ML-r²SCAN gives Sr2SnGe3 (Fmmm) a L* of 71.

ML-r²SCAN predicts that Hf12Al4Co3CuRh9 (R3m) has an electron spin polarisation at εF of 15 %.

ML-r²SCAN predicts that Ba3F10Hf (Cmcm, no. 63) has an estimated lowest direct bandgap of 7.6 eV.

ML-r²SCAN predicts that CaLa4S8Y3 (R-3m, no. 166) has a bulk modulus of 85 GPa.